# Learned estimates of DFT results for real and hypothetical materials (not simulated directly)

Calculations on the (20-1) Ag₃CeSe₄ surface in C2/m, #12 with ML-r2SCAN yield an E_surf of 0.31 J/m^2.
Calculations on the (100) BaMn₇SbAs₂ surface in Amm2, #38 with ML-r2SCAN yield an E_surf of 0.82 J/m^2.
Calculations on the (010) CdGaSbS surface in Pmn2₁, #31 with ML-r²SCAN+rVV10 yield an E_surf of 0.49 J/m^2.
Calculations on the (10-11) Cs₃TlI₄ surface in R-3m, #166 with ML-r²SCAN+rVV10 yield an E_surf of 0.20 J/m^2.
With ML-r2SCAN, we obtain for the (01-11) Cu₂Mo₃ surface in P-3m1, #164 an E_surf of 2.44 J/m^2.
With ML-r2SCAN, we obtain for the (001) α-NbPt₃ surface an E_surf of 1.95 J/m^2.
With ML-r2SCAN, we obtain for the (120) surface of BaCaGe2O6 in Pmn21 an E_surf of 0.88 J/m^2.
With ML-r²SCAN+rVV10, we obtain for the (311) Ru₂VIn surface in Fm-3m, #225 an E_surf of 2.72 J/m^2.
With ML-r2SCAN, we obtain for the (100) Nb₆ZnIn surface in Cmmm, #65 an E_surf of 2.07 J/m^2.
Calculations on the (010) ScCu₄Al surface in Cmmm, #65 with ML-r2SCAN yield an E_surf of 1.63 J/m^2.
With ML-r2SCAN, we obtain for the (10-10) surface of YZr2Ti3Zn12 in P-3m1 an E_surf of 1.60 J/m^2.
Calculations on the (010) PdScTe₂ surface in Pmna, #53 with ML-r²SCAN+rVV10 yield an E_surf of 0.36 J/m^2.